ML-r2SCAN predicts that the (114) surface of SmCr2B6 in Immm has a work function of 4.09 eV.
ML-r2SCAN predicts that CrSrSb3 in P2_1/m, No. 11 has an estimated band gap of 0.00 eV.
ML-r²SCAN+rVV10 predicts that YAlTaSc2N5 in P3m1 has an energy of formation of -1.82 eV per atom.
ML-r2SCAN predicts that YB2AlSi in I4mm, No. 107 has a plasma frequency of 4.63 eV.
ML-r2SCAN predicts that Hf2Cu on Si(001) has an interface energy of -0.21 J/m².
ML-r²SCAN with HSE06 band edges predicts that a Mg_La center in lanthanum oxide (La2O3) in Ia-3, No. 206 (defect formation energy minimized over growth conditions) (remark: further charges may be stable) has a formation energy with Fermi level in mid gap of 1.56 eV.
ML-r²SCAN+rVV10 predicts that I4/mmm La2O2Te(103) on P-43m Cu3NbS4(100) (remark: this method failed a lab check) has a work of separation of 0.96 J/m².
ML-r²SCAN with HSE06 band edges predicts that an Er5Si3/Si(111) Schottky contact, with segregated S (remark: this method failed a lab check; 4f levels left out) has an electron barrier of 0.32 eV.
an ML model of a dielectric-dependent hybrid+SOC gives CaHfO3/Ca0.5Pb0.5HfO3, strained to Ba0.5Sr0.5TiO3 (001) (remark: this method failed a lab check) a hole barrier from the first layer into the second of -1.47 eV.
ML-r2SCAN gives CoAuMn3 in P2_13, No. 198 a shear modulus of 63 GPa.
ML-r2SCAN gives a GaCr4Si(111) slab in P4/mcc, No. 124 a work function of 4.19 eV.
ML-HSE06 gives SnGaMg2N in P4/mmm, No. 123 an estimated band gap of 0.00 eV.
ML-r2SCAN predicts that a v_O^0 center in VMgRbO4 in Pnma, No. 62 (O-rich regime) has a defect formation energy of 5.47 eV.
ML-PBEsol gives Ge2Pt5 in R-3, No. 148 an estimated band gap of 0.00 eV.
ML-r2SCAN gives the (013) surface of WNi2 in Pnma a surface energy of 2.80 J/m².
ML-r²SCAN+rVV10 with HSE06 band edges predicts that Tl vacancy in TlCoNpS3 in Cm (remark: further charges may be stable) has a transition level above valence band (0/-1) of 0.24 eV.